# Neural-network predictions

crystal, method, density [g/cm³]
"glassy Al-Si-Sc-O-N (cation ratio Al:Si:Sc = 55:33:12, N/(N+O) = 0.32)", an ML model of a learned potential, 2.98
amorphous Si32La32Y23Ta13 oxynitride with 31% N, an ML model of a learned potential, 5.46
glassy MgGaOx (Mg:Ga = 72:28), an ML model of a learned potential, 3.39
amorphous Sb25Po75, an ML model of a learned potential, 5.89
"glassy Ga–Ge–Se–S (33 at.% Ga, 17 at.% Ge, 42 at.% Se and 8 at.% S)", an ML model of a learned potential, 4.52
"glassy Al-Si-Ta-O-N (cation ratio Al:Si:Ta = 48:31:21, N/(N+O) = 0.16)", an ML model of a learned potential, 4.01
amorphous As14Ga14S72, an ML model of a learned potential, 2.74
"glassy Ga–As–Sb–Te–Se (11 at.% Ga, 37 at.% As, 17 at.% Sb, 30 at.% Te and 5 at.% Se)", an ML model of a learned potential, 5.39
amorphous As47Sc28Ta20Al5 oxynitride with 23% N, an ML model of a learned potential, 4.98
"glassy Ge–As–S (31 at.% Ge, 8 at.% As and 61 at.% S)", an ML model of a learned potential, 2.85
"glassy Ga–Ge–Te–S (11 at.% Ga, 12 at.% Ge, 37 at.% Te and 40 at.% S)", an ML model of a learned potential, 4.21
glassy SiAlYOx (Si:Al:Y = 60:34:6), an ML model of a learned potential, 2.53
"glassy Si-Y-Al-O-N (cation ratio Si:Y:Al = 50:43:7, N/(N+O) = 0.23)", an ML model of a learned potential, 3.88
"glassy Si-Sr-O-N (cation ratio Si:Sr = 93:7, N/(N+O) = 0.12)", an ML model of a learned potential, 2.50
glassy TaScSiTiOx (Ta:Sc:Si:Ti = 62:28:7:3), an ML model of a learned potential, 5.86
"glassy Al–Ge–As–Se–S (9 at.% Al, 32 at.% Ge, 11 at.% As, 37 at.% Se and 11 at.% S)", an ML model of a learned potential, 4.23
glassy GaS (atomic ratio Ga:S = 25:75), an ML model of a learned potential, 2.64
"glassy Ge–Si–Te–Se (22 at.% Ge, 21 at.% Si, 31 at.% Te and 26 at.% Se)", an ML model of a learned potential, 4.22
amorphous Ge37Sb14S44Se5, an ML model of a learned potential, 3.92
amorphous La55Si39Y6 oxide, an ML model of a learned potential, 4.95
"glassy Ge–As–Te (16 at.% Ge, 43 at.% As and 41 at.% Te)", an ML model of a learned potential, 5.09
"glassy Ge–Si–Sb–Te (9 at.% Ge, 20 at.% Si, 26 at.% Sb and 45 at.% Te)", an ML model of a learned potential, 5.03
"glassy Ga–As–Te–Se (22 at.% Ga, 36 at.% As, 18 at.% Te and 24 at.% Se)", an ML model of a learned potential, 4.82
amorphous Se77Mg23 oxide, an ML model of a learned potential, 3.54
"glassy Sc-Si-La-O-N (cation ratio Sc:Si:La = 55:34:11, N/(N+O) = 0.15)", an ML model of a learned potential, 3.82
glassy SiTaOx (Si:Ta = 82:18), an ML model of a learned potential, 3.07
"glassy Ge–Si–Te–Se (2 at.% Ge, 14 at.% Si, 55 at.% Te and 29 at.% Se)", an ML model of a learned potential, 4.64
amorphous Si89Ti11 oxide, an ML model of a learned potential, 2.23
"glassy Ge–Sb–Te–Se (26 at.% Ge, 25 at.% Sb, 18 at.% Te and 31 at.% Se)", an ML model of a learned potential, 5.26
glassy SiAlOx (Si:Al = 96:4), an ML model of a learned potential, 2.18
glassy AlSiMgOx (Al:Si:Mg = 57:27:16), an ML model of a learned potential, 2.70
"glassy Si-Al-Y-O-N (cation ratio Si:Al:Y = 64:26:10, N/(N+O) = 0.33)", an ML model of a learned potential, 3.00